Surrogate-model predictions

Fd-3m ZrMo₂(111)/R-3c InBO₃(10-11) by ML-estimated r2SCAN+rVV10 (remark: this method failed a lab check: work of separation) -> W_sep 2.7 J/m2
Im-3m Na(110)/P-62m TaN(10-11) by ML-estimated r2SCAN+rVV10 -> W_sep 1.25 J/m2
Fm-3m Ir₂P(100)/Pnma InSbS₃(001) by ML-estimated r2SCAN+rVV10 (remark: this method failed a lab check: work of separation) -> W_sep 2.29 J/m2
Im-3m V(111) on Pnma Co2Si(101) by ML-estimated r2SCAN+rVV10 -> W_sep 5.31 J/m2
Pnma CuSbS2(001) on P63mc AlN(0001)B by ML-estimated r2SCAN+rVV10 -> W_sep 1.56 J/m2
Fm-3m ThGe(100)/Pm-3m Ti₃InN(111) by ML-estimated r2SCAN+rVV10 -> W_sep 2.52 J/m2
P-3m1 Sb2Te(0001) on Pm-3m TbMg(100) by ML-estimated r2SCAN+rVV10 -> W_sep 2.5 J/m2
I4/mmm Pt₂Si(100)/Pmn2₁ Cu₂CdSiS₄(110) by ML-estimated r2SCAN+rVV10 (remark: this method failed a lab check: work of separation) -> W_sep 0.93 J/m2